Machine-learning estimates, not calculations

We ran ML-r2SCAN on Pt_i(+2) in cubic BN and found that its migration energy is 2.68 eV.

When Mo in interstitial configuration carrying total charge +3 in ZrO2 (tetragonal) is calculated with ML-predicted HSE06, the migration barrier is 2.45 eV.